Neural-network predictions for real and hypothetical materials (not first-principles results):

- Bi (0001) bonded to TiSi-terminated Ti5Si3 (0001): ML-r2SCAN+rVV10 (remark: this method failed a lab check) interfacial work of separation 1.28 J m-2
- Ir(111) on Ti-ended Ti3AlC2(0001) (312 MAX structure): ML-r2SCAN+rVV10 (remark: this method failed a lab check) interfacial work of separation 6.26 J m-2
- K(110) on KBr(001) (rock salt structure): ML-r2SCAN+rVV10 (remark: this method failed a lab check) interfacial work of separation 0.19 J m-2
- Bi (0001) bonded to MgF2 (100): ML-r2SCAN+rVV10 (remark: this method failed a lab check) interfacial work of separation 0.19 J m-2
- Ir (001) bonded to Hf-terminated SrHfO3 (101): ML-r2SCAN+rVV10 (remark: this method failed a lab check) interfacial work of separation 2.00 J m-2
- Tl (0001) bonded to RuSi (110): ML-r2SCAN+rVV10 (remark: this method failed a lab check) interfacial work of separation 1.44 J m-2
- CoAl (110) bonded to B-terminated MoB2 (0001): ML-r2SCAN+rVV10 (remark: this method failed a lab check) interfacial work of separation 3.86 J m-2
- CuZn (110) bonded to NiGe (111): ML-r2SCAN+rVV10 (remark: this method failed a lab check) interfacial work of separation 2.47 J m-2
- Na(110) on CeO2(110) (fluorite structure): ML-r2SCAN+rVV10 (remark: this method failed a lab check) interfacial work of separation 1.47 J m-2
- Pd (001) bonded to Ta-terminated Ta2N (10−11): ML-r2SCAN+rVV10 (remark: this method failed a lab check) interfacial work of separation 5.42 J m-2
- CuAu(101) on NiSi(011) (MnP structure): ML-r2SCAN+rVV10 (remark: this method failed a lab check) interfacial work of separation 2.63 J m-2
- Ce (001) bonded to ZrSiO4 (101): ML-r2SCAN+rVV10 (remark: this method failed a lab check) interfacial work of separation 1.79 J m-2
- CuPd (110) bonded to Sr-terminated SrHfO3 (010): ML-r2SCAN+rVV10 (remark: this method failed a lab check) interfacial work of separation 1.11 J m-2
- Cu (001) bonded to InTaO4 (−111): ML-r2SCAN+rVV10 (remark: this method failed a lab check) interfacial work of separation 1.26 J m-2
- Pb (001) bonded to rutile-type GeO2 (110): ML-r2SCAN+rVV10 (remark: this method failed a lab check) interfacial work of separation 0.84 J m-2
- In (101) bonded to BaO (110): ML-r2SCAN+rVV10 (remark: this method failed a lab check) interfacial work of separation 1.11 J m-2
- RuAl (110) bonded to V2O5 (001): ML-r2SCAN+rVV10 (remark: this method failed a lab check) interfacial work of separation 1.41 J m-2
- Cd (0001) bonded to WC-terminated W2C (110): ML-r2SCAN+rVV10 (remark: this method failed a lab check) interfacial work of separation 2.13 J m-2
- Zr (0001) bonded to MoO2 (100): ML-r2SCAN+rVV10 (remark: this method failed a lab check) interfacial work of separation 3.73 J m-2
- Zr (0001) bonded to corundum-type In2O3 (11−20): ML-r2SCAN+rVV10 (remark: this method failed a lab check) interfacial work of separation 4.53 J m-2
- Ce (001) bonded to MoN (10−11): ML-r2SCAN+rVV10 (remark: this method failed a lab check) interfacial work of separation 3.72 J m-2
- Cu (111) bonded to Sc2O3 (110): ML-r2SCAN+rVV10 (remark: this method failed a lab check) interfacial work of separation 1.05 J m-2
- Ga(010) on W2C(111) (ζ-Fe2N structure): ML-r2SCAN+rVV10 (remark: this method failed a lab check) interfacial work of separation 2.85 J m-2
- Ga(010) on Zr-ended CaZrO3(010) (orthorhombic perovskite structure): ML-r2SCAN+rVV10 (remark: this method failed a lab check) interfacial work of separation 0.97 J m-2